Surrogate-model predictions

Within ML-predicted HSE06, Cd on Hf's site next to interstitial Co in m-HfO2 is found to have a stabilization energy of the pair in Cd_Hf(-2) + Co_i(+2) → Cd_Hf–Co_i(0) of 1.56 eV.
Within estimated HSE06, In on Al's site next to Sc on Al's site in wurtzite AlN (P63mc) is found to have a binding energy (positive if they attract) (In_Al(0) + Sc_Al(0) → In_Al–Sc_Al(0)) of -0.04 eV.
The 1NN complex of Zr substituting for Si with substitutional Be on the Si site in 4H-SiC (P63mc) was studied in ML-HSE06, where its binding energy (positive if they attract) (Be_Si(0) + Zr_Si(0) → Be_Si–Zr_Si(0)) equals 0.41 eV.